Estimates for ideal, clean interfaces

{"compound": "P6₃/mmc CuS(0001)/Pm3̄n V₃Si(111)", "method": "ML-r2SCAN+rVV10", "work of separation [J/m²]": 4.28}
{"compound": "Pm3̄m ZrRh₃(100)/Fm3̄m KF(100)", "method": "ML-r2SCAN+rVV10", "remark": "this method failed a lab check: work of separation", "work of separation [J/m²]": 0.94}
{"compound": "Pm3̄m VRh₃(100)/Ibam Ti₆Ge₅(010)", "method": "ML-r2SCAN+rVV10", "work of separation [J/m²]": 4.36}
{"compound": "P6₃/mmc AlTi₄N₃(0001)/Cmcm ZrTe₅(010)", "method": "ML-r2SCAN+rVV10", "work of separation [J/m²]": 2.12}
{"compound": "interface between Be(0001) and MoSi-terminated Mo₃Si(001)", "method": "ML-r2SCAN+rVV10", "remark": "this method has passed no lab check, and failed one on pairs that react", "work of separation [J/m²]": 3.27}
{"compound": "Fm-3m KCl(100) on Pa-3 MgSe2(100)", "method": "ML-r2SCAN+rVV10", "work of separation [J/m²]": 0.33}
{"compound": "P63/mmc Hf(10-10) on Cmc21 WP2(021)", "method": "ML-r2SCAN+rVV10", "work of separation [J/m²]": 4.89}
{"compound": "Pm3̄m Ni₃Ge(111)/Fm3̄m K₂S(111)", "method": "ML-r2SCAN+rVV10", "remark": "this method failed a lab check: work of separation", "work of separation [J/m²]": 0.51}
{"compound": "P4/nmm ThOS(001)/Pnma Sb₂S₃(101)", "method": "ML-r2SCAN+rVV10", "work of separation [J/m²]": 0.54}
{"compound": "P-3m1 Ta2C(01-11) on Pnma Co2Si(001)", "method": "ML-r2SCAN+rVV10", "work of separation [J/m²]": 4.01}
{"compound": "P63/mmc Cr2AlC(10-10) on F-43m GaSb(110)", "method": "ML-r2SCAN+rVV10", "remark": "this method failed a lab check: work of separation", "work of separation [J/m²]": 1.27}
{"compound": "Pm3̄m AuZn(111)/Fm3̄m NbN(100)", "method": "ML-r2SCAN+rVV10", "work of separation [J/m²]": 1.62}